Machine-learning estimates, not calculations

1. I4/mcm Ta2B(101) on I41/amd Sn(100): estimated r2SCAN+rVV10 work of separation 3.09 J/m²
2. Sb2TeSe2(0001)/trigonal La2O3(0001): estimated r2SCAN+rVV10 work of separation 0.36 J/m²
3. P63/mmc Zr(0001) on Pm-3m Ti3AlC(110): estimated r2SCAN+rVV10 work of separation 4.18 J/m²
4. Rb2HgO2(001)/CaPdF6(11-20): estimated r2SCAN+rVV10 work of separation 0.76 J/m²